Neural-network predictions for materials that may not exist (not first-principles results):

Within ML-r2SCAN, FeRh6Ir (P4/mmm) is found to have a resistivity times mean free path along best axis of 7.8 ×10⁻¹⁶ Ω m².
Within ML-r2SCAN+U shifted to the HSE06 gap, CuGeF6 (P-1) is found to have an onset of direct absorption at 10 per μm of 6.45 eV.
Within ML-HSE06 + spin-orbit coupling, an InxGa1−xAs (x = 0.625)/AlAs heterostructure, coherently strained to (001)-oriented Al0.4375Ga0.5625P is found to have an estimated first layer's gap of 0.58 eV.
La3Bi3Rh2Se12 (P21/m) was studied in ML-r2SCAN+rVV10, where its isochoric specific heat at 298 K equals 0.220 J/(g K).